Predictions of a model fitted to DFT for known or invented materials (not calculations)

compound & space group & method & ω$_p$ [eV] \\
\hline
As$_2$Ba$_8$P$_3$ & Cmmm & ML-r2SCAN+rVV10 & 1.02 \\
Al$_{14}$CuGa & Amm2 & ML-DFT-r2SCAN & 8.96 \\
Ag$_2$NiSc & Amm2 & ML-DFT-r2SCAN & 4.45 \\
ScMn6Ga6 & Imm2 & ML-DFT-r2SCAN & 1.75 \\
Mg$_2$Pt & P$\bar{3}$m1 & ML-r2SCAN+rVV10 & 6.29 \\
CoSc$_6$Sn & Pm$\bar{3}$ & ML-DFT-r2SCAN & 1.74 \\
Ge$_2$Ni$_3$Y$_2$ & Pa$\bar{3}$ & ML-DFT-r2SCAN & 2.01 \\
Ag$_6$Hf$_2$Zr & P6/mmm & ML-DFT-r2SCAN & 4.22 \\
NbFe5SnB2 & I-4 & ML-DFT-r2SCAN & 2.28 \\
Rh$_9$Si$_2$Ti$_3$Y$_3$ & P$\bar{6}$2m & ML-DFT-r2SCAN & 2.73 \\
BaRh4B4 & P42/n & ML-DFT-r2SCAN & 2.92 \\
Ni$_9$Ti$_2$Zr & R$\bar{3}$m & ML-DFT-r2SCAN & 2.07 \\
Nd4W3N10 & I4/mmm & ML-DFT-r2SCAN & 1.98 \\
FeRh$_4$Sb$_3$Y$_2$ & P$\bar{4}$m2 & ML-DFT-r2SCAN & 2.23 \\
C$_2$PtU$_2$ & I4/mmm & ML-DFT-r2SCAN & 2.65 \\
Al$_3$Ca$_2$InPt$_4$ & P$\bar{4}$m2 & ML-DFT-r2SCAN & 4.69 \\